La2AgPt2Au [P4/nmm] by ML-DFT-r2SCAN => 66 component of the elastic stiffness tensor in Voigt notation 38.6 GPa
Ba₃Ca(CN₂)N₂ [Pnma, orthorhombic] by ML-DFT-HSE06 => predicted direct gap Eg^dir 2.33 eV